# Neural-network predictions for real and hypothetical materials

We ran ML-DFT (r2SCAN) on KBaCuSnSe<sub>4</sub> (space group I222) and found that its CBM effective mass is 0.49 m_e. We ran ML-hybrid DFT (HSE06) on Ca7MgMn13Be3P16 (space group R3c) and found that its predicted band gap is 1.21 eV. We ran an ML model of the study of a defect (r2SCAN, against HSE06's band edges, with one trapped carrier's self-interaction removed) on the Mg<sub>Ga</sub> defect in Ga<sub>2</sub>Se<sub>3</sub> (space group Cc) (remark: further charges may be stable) and found that its energy of formation of the defect with the Fermi energy at the gap centre, in the growth limit that favours it is 0.34 eV. When MoI<sub>2</sub>Cl<sub>6</sub> (space group C2/c) is calculated with ML-hybrid DFT (HSE06), the predicted band gap is 1.27 eV. We ran ML-r2SCAN with hybrid band edges on the a-InPrO<sub>3</sub>/GaN interface (remark: a learned potential made the glass; this method failed a lab check; 4f levels left out) and found that its conduction-band offset ΔE<sub>c</sub> (barrier for electrons) is -0.33 eV. We ran ML-DFT (r2SCAN) on Mo<sub>4</sub>TiN<sub>4</sub> (space group P-62m) and found that its bulk resistivity at room temperature is 34.4 micro-ohm cm. We ran ML-DFT (r2SCAN) on the Hf_Cs + Cs_Hf antisite pair in HfCsIr<sub>2</sub> (space group P4/mmm) (charge: 0) and found that its E<sub>f</sub> (close antisite pair) is 3.40 eV. We ran ML-DFT (r2SCAN) on Fe<sub>61</sub>B<sub>26</sub>Zr<sub>13</sub> glass (remark: a learned potential made the glass; the modulus is about 15% above a fully relaxed glass's) and found that its Young's modulus is 165 GPa. We ran an ML model of the study of adsorption in HSE06 (starting from r2SCAN's structures) on the (111) surface of Al<sub>2</sub>O<sub>3</sub> (space group Ia-3) and found that its HSE06-calculated fluorine adsorption energy ΔE_F is 1.05 eV. When the Re<sub>3</sub>Ga/a-ZrO<sub>2</sub> interface is calculated with ML-DFT (r2SCAN) (remark: a learned potential made the glass; this method failed a lab check), the metal gate effective work function is 4.19 eV. We ran ML-r2SCAN+rVV10 with HSE06 band edges on Na(110) on Al2O3(0001) (corundum structure) and found that its Schottky barrier to the conduction band is 3.02 eV. We ran ML-r2SCAN+rVV10 on the (113) surface of BiAsSe3 (space group P21/m) (from the bulk band edges) and found that its VBM depth below vacuum is 5.39 eV. We ran ML-r2SCAN+rVV10 on C<sub>18</sub>H<sub>12</sub>NiNO<sub>7</sub> (space group P-1) and found that its E<sub>form</sub> is -0.37 eV/atom. We ran ML-HSE06 + spin-orbit coupling on Al0.875Ga0.125As/GaAs0.8125Sb0.1875 on GaAs(001) (remark: this method failed a lab check) and found that its barrier height for holes going from Al<sub>0.875</sub>Ga<sub>0.125</sub>As to GaAs<sub>0.8125</sub>Sb<sub>0.1875</sub> is -0.83 eV. When La<sub>0.5</sub>Y<sub>0.5</sub>ScO<sub>3</sub>/KTaO<sub>3</sub>, strained to LSAT (001) is calculated with an ML model of a dielectric-dependent hybrid + spin-orbit coupling (remark: this method failed a lab check), the barrier height for holes going from La<sub>0.5</sub>Y<sub>0.5</sub>ScO<sub>3</sub> to KTaO<sub>3</sub> is 0.30 eV. We ran ML-DFT (r2SCAN) on Sb in Cu at 650 K and found that its ΔG<sub>seg</sub> (bulk → GB) is -0.72 eV. When Y<sub>7</sub>Zr<sub>8</sub>IrN<sub>16</sub> (space group P-1) is calculated with ML-DFT (r2SCAN), the E<sub>form</sub> is -1.82 eV/atom. We ran ML-DFT (PBEsol) on HfNbBi<sub>2</sub> (space group P2<sub>1</sub>/m) and found that its E<sub>form</sub> is -0.14 eV/atom. When the a-Ta<sub>0.7</sub>Ti<sub>0.3</sub>O<sub>2.35</sub>/Si<sub>3</sub>Ge interface is calculated with ML-r2SCAN with hybrid band edges (remark: a learned potential made the glass; this method failed a lab check), the conduction-band offset ΔE<sub>c</sub> (barrier for electrons) is 0.62 eV. We ran ML-r2SCAN with HSE06 band edges on the V<sub>Gd</sub> defect in GdOCl (space group R-3m) (in the growth limit that most favours this defect) (remark: further charges may be stable) and found that its defect formation energy at mid-gap is 2.99 eV. When ThRh<sub>3</sub>(111) [Pm-3m] with a NbSb<sub>2</sub>(001) [C2/m] overlayer is calculated with ML-r2SCAN+rVV10 (remark: this method failed a lab check), the work of separation is 3.43 J/m2. We ran ML-HSE06 + spin-orbit coupling on Cd<sub>0.5</sub>Mg<sub>0.5</sub>Te/Zn<sub>0.5</sub>Mg<sub>0.5</sub>Te, strained to CdTe (001) (remark: this method failed a lab check) and found that its barrier height for holes going from Cd<sub>0.5</sub>Mg<sub>0.5</sub>Te to Zn<sub>0.5</sub>Mg<sub>0.5</sub>Te is -0.12 eV. We ran ML-r2SCAN+rVV10 with HSE06 band edges on the P(010) [Cmce]/PbS(111) [Fm-3m] heterointerface and found that its barrier height for holes going from P to PbS is -0.19 eV. When a neutral O vacancy in Sr3CaCoO6 (space group R-3c) (O-rich) is calculated with ML-r2SCAN+U, the defect formation energy is 3.02 eV. We ran ML-DFT (r2SCAN) on Y2ZnPdO6 (space group P21/c) (remark: without LO-TO splitting) and found that its top zone-centre optical mode is 622 cm^-1. When Nd5CuSbTe7 (space group C2/m) is calculated with ML-DFT (r2SCAN), the bulk resistivity at room temperature is 103 micro-ohm cm. When In<sub>0.3125</sub>Ga<sub>0.6875</sub>Sb/In<sub>0.3125</sub>Ga<sub>0.6875</sub>As<sub>0.25</sub>Sb<sub>0.75</sub>, strained to In<sub>0.125</sub>Al<sub>0.875</sub>Sb (001) is calculated with ML-HSE06 + spin-orbit coupling (remark: this method failed a lab check), the barrier height for electrons going from In<sub>0.3125</sub>Ga<sub>0.6875</sub>Sb to In<sub>0.3125</sub>Ga<sub>0.6875</sub>As<sub>0.25</sub>Sb<sub>0.75</sub> is -0.23 eV. We ran ML-r2SCAN+rVV10 on monolayer MoTe2 on Pd(111) and found that its unrelaxed interfacial cleavage energy is 1.59 J/m2. When the Cu(F) alloy at 400 K is calculated with ML-DFT (r2SCAN), the ΔG<sub>seg</sub> (bulk → GB) is -1.01 eV. We ran ML-DFT (r2SCAN) on the (102) surface of CrFe2Ir9 (space group P4/mmm) and found that its work function is 4.92 eV. We ran ML-DFT (r2SCAN) on a dilute Mn dopant in Cr (space group Im-3m) and found that its solution enthalpy referenced to the pure solute element is 0.26 eV. When monolayer WSi2N4 on As(0001) is calculated with ML-r2SCAN+rVV10, the unrelaxed interfacial cleavage energy is 0.27 J/m2.